Machine-learning estimates, not calculations

## monoclinic hafnium oxide [P2₁/c, monoclinic], defect pair of interstitial vanadium and P at the O position
ML-estimated HSE results
binding energy Eb for P_O⁻ + vanadiumᵢ⁻ → (P_O-vanadiumᵢ)²⁻ (positive means attraction): 0.45 eV